Machine-learning estimates, not calculations

- PaAs(100) (Fm-3m) covered by zirconium dihydride (101) (I4/mmm): estimated r2SCAN+rVV10 separation work 1.66 J/m2
- YbIn(100) (Pm-3m) covered by Ni₃Sn₄(001) (C2/m): estimated r2SCAN+rVV10 separation work 2.18 J/m2
- indium nitride (0001)A (P6₃mc) covered by Ge₂As₂Te₅(0001) (P-3m1): estimated r2SCAN+rVV10 separation work 1.08 J/m2
- RbTmO₂(10-11) (R-3m) covered by nickel ditelluride (0001) (P-3m1): estimated r2SCAN+rVV10 (remark: this method failed a lab check: work of separation) separation work 0.37 J/m2
- magnesium stannide (110) (Fm-3m) covered by potassium niobate (010) (Amm2): estimated r2SCAN+rVV10 separation work 1.44 J/m2
- titanium diboride (0001) (P6/mmm) covered by zirconium monosilicide (010) (Cmcm): estimated r2SCAN+rVV10 separation work 4.91 J/m2
- ScPd₃(110) (Pm-3m) covered by magnesium(0001) (P6₃/mmc): estimated r2SCAN+rVV10 separation work 3.2 J/m2
- Y₂BiO₂(103) (I4/mmm) covered by zirconium digermanide (010) (Cmcm): estimated r2SCAN+rVV10 separation work 1.71 J/m2
- HoMg(100) (Pm-3m) covered by nickel disilicide (111) (Fm-3m): estimated r2SCAN+rVV10 separation work 3.12 J/m2
- arsenic telluride (001) (C2/m) covered by TiRe(100) (Pm-3m): estimated r2SCAN+rVV10 (remark: this method failed a lab check: work of separation) separation work 3.35 J/m2
- RbHoSe₂(10-14) (R-3m) covered by Hf₂Ge(112) (I4/mcm): estimated r2SCAN+rVV10 (remark: this method failed a lab check: work of separation) separation work 1.28 J/m2
- Pnma Pt2Ge3(100) on Pna21 MgSiN2(100): estimated r2SCAN+rVV10 (remark: this method failed a lab check: work of separation) separation work 1.92 J/m2